Machine-learning estimates, not calculations

{"compound": "monoclinic HfO2", "system": "Te_O-V_O complex", "method": "ML-estimated HSE06", "remark": "shallow levels aren't counted", "energy of the +4/+2 transition above the valence band top [eV]": 1.52}
{"compound": "4H-SiC", "space_group": "P63mc", "system": "Ca_Si substitution paired with Nb at a Si site", "method": "estimated HSE06", "neutral complex dissociation energy [eV]": 1.75}